Q: What does ML-r2SCAN with hybrid band edges give for the a-HfO₂/single-layer WSe₂ interface (remark: a learned potential made the glass; this method failed a lab check)?
A: The conduction band offset Ec(HfO₂) − Ec(WSe₂) is 1.53 eV.

Q: What does ML-r2SCAN with hybrid band edges give for the a-YO₁.₂₉N₀.₁₄/GaN interface (remark: a learned potential made the glass; this method failed a lab check)?
A: The conduction band offset Ec(Y₁O₁.₂₉N₀.₁₄) − Ec(GaN) is 1.22 eV.

Task: estimate the ML-r2SCAN with hybrid band edges result for the a-Al₀.₆Si₀.₄N₁.₁₃/SiGe interface (remark: a learned potential made the glass; this method failed a lab check).
Answer: conduction band offset Ec(Al₀.₆Si₀.₄N₁.₁₃) − Ec(SiGe) 1.53 eV

Task: estimate the ML-r2SCAN with hybrid band edges result for the a-TiO₂/Si₃Ge interface (remark: a learned potential made the glass; this method failed a lab check).
Answer: conduction band offset Ec(TiO₂) − Ec(Si₃Ge) 0.26 eV

Task: estimate the ML-r2SCAN with hybrid band edges result for the a-SiO₀.₄₄N₁.₀₄/4H-SiC interface (remark: a learned potential made the glass; this method failed a lab check).
Answer: conduction band offset Ec(Si₁O₀.₄₄N₁.₀₄) − Ec(4H-SiC) 1.95 eV

Task: estimate the ML-r2SCAN with hybrid band edges result for the a-Ge₀.₉In₀.₁O₁.₉₅/Si interface (remark: a learned potential made the glass; this method failed a lab check).
Answer: conduction band offset Ec(Ge₀.₉In₀.₁O₁.₉₅) − Ec(Si) 0.25 eV

Task: estimate the ML-r2SCAN with hybrid band edges result for amorphous Y0.6Er0.4O1.09N0.27 on monolayer WS2 (remark: a learned potential made the glass; this method failed a lab check; 4f levels left out).
Answer: conduction band offset Ec(Y₀.₆Er₀.₄O₁.₀₉N₀.₂₇) − Ec(WS₂) 2.65 eV

Task: estimate the ML-r2SCAN with hybrid band edges result for the a-Sc₀.₉Sr₀.₁O₁.₄₅/InP interface (remark: a learned potential made the glass; this method failed a lab check).
Answer: conduction band offset Ec(Sc₀.₉Sr₀.₁O₁.₄₅) − Ec(InP) 2.60 eV

Task: estimate the ML-r2SCAN with hybrid band edges result for the a-Hf₀.₈Sc₀.₂O₁.₁₆N₀.₅/4H-SiC interface (remark: a learned potential made the glass; this method failed a lab check).
Answer: conduction band offset Ec(Hf₀.₈Sc₀.₂O₁.₁₆N₀.₅) − Ec(4H-SiC) 0.14 eV

Q: What does ML-r2SCAN with hybrid band edges give for the a-Ti₀.₈Al₀.₂O₁.₉/GaSb interface (remark: a learned potential made the glass; this method failed a lab check)?
A: The conduction band offset Ec(Ti₀.₈Al₀.₂O₁.₉) − Ec(GaSb) is 0.90 eV.

Task: estimate the ML-r2SCAN with hybrid band edges result for amorphous Al0.8Ti0.2O1.29N0.14 on GaN (remark: a learned potential made the glass; this method failed a lab check).
Answer: conduction band offset Ec(Al₀.₈Ti₀.₂O₁.₂₉N₀.₁₄) − Ec(GaN) 1.69 eV

Task: estimate the ML-r2SCAN with hybrid band edges result for the a-Al₀.₆P₀.₄O₁.₉/4H-SiC interface (remark: a learned potential made the glass; this method failed a lab check).
Answer: conduction band offset Ec(Al₀.₆P₀.₄O₁.₉) − Ec(4H-SiC) 2.56 eV

Task: estimate the ML-r2SCAN with hybrid band edges result for amorphous Nd0.6Sc0.4O1.5 on GaN (remark: a learned potential made the glass; this method failed a lab check; 4f levels left out).
Answer: conduction band offset Ec(Nd₀.₆Sc₀.₄O₁.₅) − Ec(GaN) 1.54 eV

Task: estimate the ML-r2SCAN with hybrid band edges result for the a-TiO₁.₇₁N₀.₁₉/AlGaAs₂ interface (remark: a learned potential made the glass; this method failed a lab check).
Answer: conduction band offset Ec(Ti₁O₁.₇₁N₀.₁₉) − Ec(AlGaAs₂) -0.27 eV

Q: What does ML-r2SCAN with hybrid band edges give for the a-Ta₀.₆Ge₀.₄O₂.₃/3C-SiC interface (remark: a learned potential made the glass; this method failed a lab check)?
A: The conduction band offset Ec(Ta₀.₆Ge₀.₄O₂.₃) − Ec(3C-SiC) is 1.51 eV.

Task: estimate the ML-r2SCAN with hybrid band edges result for the a-La₂O₃/SiGe interface (remark: a learned potential made the glass; this method failed a lab check).
Answer: conduction band offset Ec(La₂O₃) − Ec(SiGe) 2.15 eV